Machine-learning estimates, not calculations

surrogate DFT-HSE06 run on monoclinic HfO2 [No. 14], pair made of Mn replacing Hf and Mn replacing Hf (remark: shallow levels aren't counted) finished: transition level above valence band (+1/0) = 0.97 eV
ML-DFT-HSE06 run on HfZrO4 [Pc], Cu on Zr's site next to Ta on Zr's site, an ordered alloy finished: binding energy (positive if they attract) (Cu_Zr(0) + Ta_Zr(+1) → Cu_Zr–Ta_Zr(+1)) = 0.26 eV
surrogate DFT-HSE06 run on wurtzite GaN [P63mc], C on N's site next to Ca on Ga's site (remark: shallow levels aren't counted) finished: transition level above valence band (0/-1) = 0.84 eV
ML-DFT-HSE06 run on tetragonal SrTiO3 [No. 140], pair made of Mg replacing Sr and P replacing Ti finished: binding energy (positive if they attract) (Mg_Sr(0) + P_Ti(+1) → Mg_Sr–P_Ti(+1)) = 0.05 eV
estimated DFT-HSE06 run on zinc-blende InP [F-43m], S on P's site next to interstitial C finished: binding energy (positive if they attract) (S_P(+1) + C_i(0) → S_P–C_i(+1)) = 0.27 eV
ML-estimated DFT-HSE06 run on argutite (GeO2), pair made of Mg replacing Ge and Ta replacing Ge finished: binding energy (positive if they attract) (Mg_Ge(-1) + Ta_Ge(+1) → Mg_Ge–Ta_Ge(0)) = 0.83 eV
ML-DFT-HSE06 run on wurtzite AlN [P63mc], Fe on Al's site next to interstitial H finished: binding energy (positive if they attract) (between neutral defects) = 2.35 eV
estimated DFT-HSE06 run on BN [No. 216], pair made of La replacing B and Mg replacing B (remark: shallow levels aren't counted) finished: transition level above valence band (+2/+1) = 0.13 eV
estimated DFT-HSE06 run on C [Fd-3m], Li on C's site next to Mg on C's site finished: binding energy (positive if they attract) (between neutral defects) = 8.09 eV
ML-DFT-HSE06 run on Si, pair made of a substitutional Au atom and a substitutional Br atom finished: binding energy (positive if they attract) (Fermi level at the conduction band's bottom) = 1.91 eV
ML-estimated DFT-HSE06 run on monoclinic ZrO2 [P21/c], Ge on Zr's site next to W on Zr's site (remark: shallow levels aren't counted) finished: transition level above valence band (+1/-1) = 3.55 eV
ML-DFT-r2SCAN run on zinc-blende BAs, Mn_i migration, doubly positive finished: migration barrier = 1.88 eV